Machine-learning estimates, not calculations

Ni(111) (Fm-3m) deposited on BaAl₂O₄(0001) (P6₃22) | ML-r²SCAN+rVV10 (remark: this method failed a lab check: work of separation) | separation work: 1.2 J/m²
NiMnSb(111) (F-43m) deposited on Nb₆C₅(110) (C2/m) | ML-r²SCAN+rVV10 | separation work: 3.8 J/m²
Fd-3m Bi2Ir2O7(100) on Fm-3m InTe(100) | ML-r²SCAN+rVV10 | separation work: 1.38 J/m²
InBi(001) (P4/nmm) deposited on LiTa₃O₈(010) (C2/c) | ML-r²SCAN+rVV10 (remark: this method failed a lab check: work of separation) | separation work: 0.46 J/m²
HgPo(100) (Fm-3m) deposited on TiGe₂(010) (Fddd) | ML-r²SCAN+rVV10 | separation work: 1.18 J/m²
Ni₃Se₂(11-20) (R32) deposited on PbTiO₃(210) (P4mm) | ML-r²SCAN+rVV10 (remark: this method failed a lab check: work of separation) | separation work: 1.68 J/m²
N-ended Ta₂N(11−21) (ε-Fe2N structure) covered by Nb(110) | ML-r²SCAN+rVV10 (remark: this method has passed no lab check, and failed one on pairs that react) | ideal work of separation (W_sep): 3.83 J/m²
Ti₂O(01-11) (P-3m1) deposited on TiAl(101) (P4/mmm) | ML-r²SCAN+rVV10 | separation work: 3.19 J/m²
Bi₂O₂Se(101) (I4/mmm) deposited on YCuS₂(100) (Pnma) | ML-r²SCAN+rVV10 | separation work: 0.89 J/m²
YZn(100) (Pm-3m) deposited on LuPd(100) (Pm-3m) | ML-r²SCAN+rVV10 | separation work: 3.49 J/m²
HoTl(110) (Pm-3m) deposited on Al₂O₃(01-12) (R-3c) | ML-r²SCAN+rVV10 (remark: this method failed a lab check: work of separation) | separation work: 1.45 J/m²
Fm-3m NbN(100) on Pbcn Rh2S3(001) | ML-r²SCAN+rVV10 (remark: this method failed a lab check: work of separation) | separation work: 1.75 J/m²